Estimates for ideal, clean interfaces

Pnna GeAsSe(001) on R-3m KNdS2(0001) by estimated r2SCAN+rVV10 → ideal work of separation 0.24 J m-2
F-43m InSb(110) on P42/mnm SnO2(110) by estimated r2SCAN+rVV10 → ideal work of separation 1.06 J m-2
ThNi2 (10-10)/ZrTe3 (001) interface by estimated r2SCAN+rVV10 → ideal work of separation 2.25 J m-2
Ta3B2 (110)/FeAl6 (100) interface by estimated r2SCAN+rVV10 → ideal work of separation 3.88 J m-2
HfB2 (10-11)/WSi2 (001) interface by estimated r2SCAN+rVV10 → ideal work of separation 3.45 J m-2
P42/mnm CoGa3(001) on Fm-3m Ir(100) by estimated r2SCAN+rVV10 → ideal work of separation 4.89 J m-2
Mg (10-10)/HoTl (111) interface by estimated r2SCAN+rVV10 → ideal work of separation 1.57 J m-2
LaGaO3 (110)/ZnSnF6 (01-12) interface by estimated r2SCAN+rVV10 → ideal work of separation 0.67 J m-2
FePt (001)/FeRh (100) interface by estimated r2SCAN+rVV10 → ideal work of separation 5.76 J m-2
P63/mcm Zr5Al3C(10-10) on Fd-3m Fe3O4(110) by estimated r2SCAN+rVV10 → ideal work of separation 2.83 J m-2
F-43m ErAuSn(110) on P63/mmc WSe2(0001) by estimated r2SCAN+rVV10 → ideal work of separation 0.8 J m-2
PdTe2 (0001)/CuAl (001) interface by estimated r2SCAN+rVV10 → ideal work of separation 1.48 J m-2
YbHg (100)/Ge (111) interface by estimated r2SCAN+rVV10 (remark: this method failed a lab check: work of separation) → ideal work of separation 2.71 J m-2
LaNi2 (100)/Ta3Al2C (100) interface by estimated r2SCAN+rVV10 → ideal work of separation 3.76 J m-2
Pnma SrSnO3(010) on F-43m TiCoSb(100) by estimated r2SCAN+rVV10 → ideal work of separation 2.46 J m-2
TiRe (100)/TiB (001) interface by estimated r2SCAN+rVV10 → ideal work of separation 7.9 J m-2
MnP-structured NiGe (011)/Sr (001) interface by estimated r2SCAN+rVV10 (remark: this method has passed no lab check, and failed one on pairs that react) → ideal work of separation 2.05 J m-2
Mo-terminated CuAl2-structured Mo2B (001)/Ni (001) interface by estimated r2SCAN+rVV10 (remark: this method has passed no lab check, and failed one on pairs that react) → ideal work of separation 4.84 J m-2
BaO (100)/CuGaO2 (01-12) interface by estimated r2SCAN+rVV10 → ideal work of separation 0.61 J m-2
YB6 (110)/BAs (110) interface by estimated r2SCAN+rVV10 (remark: this method failed a lab check: work of separation) → ideal work of separation 1.75 J m-2
HfMo2 (100)/Sr3SnO (100) interface by estimated r2SCAN+rVV10 → ideal work of separation 2.67 J m-2
Mo2C (101)/Co2Si (100) interface by estimated r2SCAN+rVV10 → ideal work of separation 5.36 J m-2
P42/mnm IrO2(101) on I41/a SrWO4(101) by estimated r2SCAN+rVV10 (remark: this method failed a lab check: work of separation) → ideal work of separation 0.88 J m-2
Bi2Te3 (0001)/ZrMo2O8 (20-1) interface by estimated r2SCAN+rVV10 → ideal work of separation 0.33 J m-2